amorphous Si0.63Ca0.37O0.46N0.78 by ML-r2SCAN+rVV10 (remark: a learned potential made the glass) => Young's modulus 127 GPa
amorphous Bi2O3-doped Y2O3 (22 mol% Bi2O3) by ML-r2SCAN+rVV10 (remark: a learned potential made the glass) => Young's modulus 89 GPa
amorphous Se55Ge31S14 by ML-r2SCAN+rVV10 (remark: a learned potential made the glass) => Young's modulus 14.5 GPa
amorphous Si0.72Ba0.28O1.01N0.47 by ML-r2SCAN+rVV10 (remark: a learned potential made the glass) => Young's modulus 78 GPa
amorphous Ca21S53Te26 by ML-r2SCAN+rVV10 (remark: a learned potential made the glass) => Young's modulus 25.0 GPa
amorphous Te96As4 by ML-r2SCAN+rVV10 (remark: a learned potential made the glass) => Young's modulus 18.9 GPa
amorphous In2O3-SnO2-WO3-Ga2O3 (molar ratio 34.1:29:26.1:10.9) by ML-r2SCAN+rVV10 (remark: a learned potential made the glass) => Young's modulus 97 GPa
amorphous Co49B45Zr6 by ML-DFT (r2SCAN) (remark: a learned potential made the glass; the modulus is about 15% above a fully relaxed glass's) => Young's modulus 225 GPa
amorphous Fe52Co39B9 by ML-DFT (r2SCAN) (remark: a learned potential made the glass; the modulus is about 15% above a fully relaxed glass's) => Young's modulus 159 GPa
amorphous SiO2-doped HfO2 (21 mol% SiO2) by ML-r2SCAN+rVV10 (remark: a learned potential made the glass) => Young's modulus 129 GPa
amorphous Lu2O3-ZnO-SiO2 (molar ratio 40.8:49.3:9.9) by ML-r2SCAN+rVV10 (remark: a learned potential made the glass) => Young's modulus 105 GPa
amorphous Te57P25S18 by ML-r2SCAN+rVV10 (remark: a learned potential made the glass) => Young's modulus 18.6 GPa
amorphous Hf50Lu38Al12 oxynitride with 42% N by ML-r2SCAN+rVV10 (remark: a learned potential made the glass) => Young's modulus 144 GPa
amorphous La62Zn22N16 by ML-DFT (r2SCAN) (remark: a learned potential made the glass; the modulus is about 15% above a fully relaxed glass's) => Young's modulus 37.1 GPa
amorphous Hf38Ti38Sn18In6 oxide by ML-r2SCAN+rVV10 (remark: a learned potential made the glass) => Young's modulus 131 GPa
amorphous TiO2-ZnO-Nb2O5 (molar ratio 60.5:31.4:8.1) by ML-r2SCAN+rVV10 (remark: a learned potential made the glass) => Young's modulus 108 GPa